Values estimated by a neural network for known or invented materials (not calculations).

InGaAs (43.75% In)/SiGe (96.875% Ge) interface, coherently strained to (001)-oriented GaAs by ML-HSE06 + SOC (remark: this method failed a lab check) → ΔE$_{v}$ (first layer relative to the second layer) -0.37 eV
InGaAs (81.25% In)/In$_{0.625}$Al$_{0.375}$As$_{0.6875}$Sb$_{0.3125}$ interface, coherently strained to (001)-oriented GaAs by ML-HSE06 + SOC (remark: this method failed a lab check) → ΔE$_{v}$ (first layer relative to the second layer) -0.25 eV
In$_{0.125}$Al$_{0.375}$Ga$_{0.5}$As/Zn$_{0.1875}$Cd$_{0.1875}$Mg$_{0.625}$S$_{0.3125}$Se$_{0.6875}$ interface, coherently strained to (001)-oriented InP by ML-HSE06 + SOC (remark: this method failed a lab check) → ΔE$_{v}$ (first layer relative to the second layer) 1.48 eV
CdTe/AlGaSb (56.25% Al) interface, coherently strained to (110)-oriented Al$_{0.125}$Ga$_{0.875}$Sb by ML-HSE06 + SOC (remark: this method failed a lab check) → ΔE$_{v}$ (first layer relative to the second layer) -0.32 eV
In$_{0.1875}$Ga$_{0.8125}$As$_{0.1875}$P$_{0.8125}$/InGaAs (87.5% In) interface, coherently strained to (001)-oriented In$_{0.475}$Ga$_{0.525}$Sb by ML-HSE06 + SOC (remark: this method failed a lab check) → ΔE$_{v}$ (first layer relative to the second layer) 0.13 eV
SiGe (65.625% Ge)/InAlP (56.25% In) interface, coherently strained to (110)-oriented In$_{0.125}$Al$_{0.875}$Sb by ML-HSE06 + SOC (remark: this method failed a lab check) → ΔE$_{v}$ (first layer relative to the second layer) 0.83 eV
In$_{0.125}$Al$_{0.875}$As$_{0.4375}$Sb$_{0.5625}$/InAsP (68.75% P) interface, coherently strained to (001)-oriented GaSb by ML-HSE06 + SOC (remark: this method failed a lab check) → ΔE$_{v}$ (first layer relative to the second layer) 0.22 eV
Si0.21875Ge0.78125/Si0.5625Ge0.4375 on Si(001) by ML-HSE06 + SOC (remark: this method failed a lab check) → ΔE$_{v}$ (first layer relative to the second layer) 0.36 eV